# Learned estimates of DFT results

| Formula | Space group | Case | Method | Remark | Result |
|---|---|---|---|---|---|
| Co7NiSn16 | Fm-3m, No. 225 | one cobalt and one nickel atom with their lattice sites swapped, charge: 0 | ML-r²SCAN | - | E_f (close antisite pair) 0.2 eV |
| elemental bismuth (Bi) | C2/m, No. 12 | dilute Si impurity | ML-r²SCAN+rVV10 | - | enthalpy of solution from the pure element 1.1 eV |
| a-P61H22N17 (2.078 g/cc) | - | - | ML-r²SCAN+rVV10 | a learned potential made the glass | formation energy relative to the pure elements -0.1 eV/atom |
| tetragonal Fe2B(101) contact on tetragonal CaHI(001) | - | - | ML-r²SCAN+rVV10 with HSE06 band edges | this method failed a lab check | Schottky barrier to the conduction band 0.8 eV |
| cubic CaSe(100) covered by orthorhombic Co2Si(100), coincidence cell 2 | - | - | ML-r²SCAN+rVV10 | this method failed a lab check | work of separation 1.7 J m-2 |
| Ba4HfO6 | R-3c, No. 167 | Ba vacancy (V_{Ba}) diffusion, ion charge: 2, path: the easiest | ML-r²SCAN on a learned potential's paths | - | migration energy 1.6 eV |
| MgCu2/ZnO(0001) | - | - | ML-r²SCAN | - | specific interfacial energy -2.6 J m-2 |
| AuPdPu2S4 | Cmcm | - | ML-HSE | - | estimated energy gap 0.0 eV |
| 4H-SiC/amorphous Zr0.6Lu0.4O1.8 interface | - | - | ML-r²SCAN with hybrid band edges | a learned potential made the glass; this method failed a lab check | conduction band lineup (Zr0.6Lu0.4O1.8 measured from 4H-SiC) 0.4 eV |
| (Ti,V)Ox-inserted amorphous SiO2/HfO2 (inserted cations: 75% Ti, 25% V) | - | - | ML-r²SCAN | a learned potential made the glass; this method failed a lab check; the HfO2 is largely crystalline | threshold-voltage change (ΔVTH) -0.17 V |
| amorphous ZrO2 with a LuIn metal gate | - | - | ML-r²SCAN | a learned potential made the glass | work of separation W_sep without relaxation 3.4 J m-2 |
| titanium oxide sulfate (TiO(SO4)) | Pna2_1, No. 33 | - | ML-r²SCAN | - | effective hole mass 4 m0 |
| BaAs2O6 | P2_1/c, No. 14 | (30-1) slab, from the bulk band edges | ML-r²SCAN | - | ionization potential 7.6 eV |
| Zn3GaB5Se10S2 | C2, No. 5 | - | ML-HSE | - | estimated energy gap 3.0 eV |
| AlP0.75Sb0.25/GaAs on GaAs(110) | - | - | ML-HSE06 + SOC | this method failed a lab check | conduction band lineup (GaAs measured from AlP0.75Sb0.25) 0.1 eV |
| amorphous Sr50Si34Al16 oxide | - | - | an ML model of a learned potential | - | density (d) 3.6 g/cc |